Estimates from a network trained on simulations for known or invented materials

an ML model of a learned potential run on Si0.43Al0.23Sc0.23Y0.11O1.04N0.45 glass finished: density = 3.3 g/cc
ML-HSE06 run on BaMg2InCuSi2S9 (Pmn2_1, orthorhombic) finished: predicted band-gap energy = 3.1 eV